At the ML-r2SCAN+rVV10 level, the rhombohedral B₁₃C₂(011̄2)/orthorhombic Ru₂Si(001) interface shows a work function difference (B₁₃C₂ minus Ru₂Si) of 0.4 eV.
According to ML-r²SCAN, K4Th3ZrNi8N8 (space group Cmc21) has a max. atomic moment of 0.5 μB.